{"compound": "Ca(H2PO2)2", "space_group": "R-3", "method": "ML-r2SCAN", "remark": "without LO-TO splitting", "highest zone-center phonon [cm⁻¹]": 2384}
{"compound": "palladium indium germanide (Pd4In3Ge)", "space_group": "#229", "method": "ML-r2SCAN", "remark": "without LO-TO splitting", "highest zone-center phonon [cm⁻¹]": 176}
{"compound": "ordered InSb0.5P0.5", "space_group": "#85", "method": "ML-r2SCAN+rVV10", "remark": "without LO-TO splitting", "highest zone-center phonon [cm⁻¹]": 313}
{"compound": "Mn3Nb3O48Sb2V12", "space_group": "#146", "method": "ML-r2SCAN", "remark": "without LO-TO splitting", "highest zone-center phonon [cm⁻¹]": 1047}
{"compound": "Mg2OSe", "space_group": "I-42d", "method": "ML-r2SCANh", "remark": "without LO-TO splitting", "highest zone-center phonon [cm⁻¹]": 521}
{"compound": "Ga2Te5 (digallium pentatelluride)", "space_group": "#87", "method": "ML-r2SCAN+rVV10", "remark": "without LO-TO splitting", "highest zone-center phonon [cm⁻¹]": 236}
{"compound": "LaOTe2Zn", "space_group": "#12", "method": "ML-r2SCAN", "remark": "without LO-TO splitting", "highest zone-center phonon [cm⁻¹]": 428}
{"compound": "GeMgNiO4", "space_group": "#74", "method": "ML-r2SCAN+U", "remark": "without LO-TO splitting", "highest zone-center phonon [cm⁻¹]": 752}